A fitted model's guesses for real and hypothetical materials.

[ML-r²SCAN] ScVGe in P-62m: E_coh with spin-orbit coupling = 4.77 eV atom⁻¹
[ML-r²SCAN] monoclinic Hf3Mn2Ge3Pt8 in C2/m: E_coh with spin-orbit coupling = 5.63 eV atom⁻¹
[ML-r²SCAN] tetragonal Zn2Hg2Y in I4/mmm: E_coh with spin-orbit coupling = 1.97 eV atom⁻¹
[ML-r²SCAN] Sc12Cr5Te in Immm: E_coh with spin-orbit coupling = 3.84 eV atom⁻¹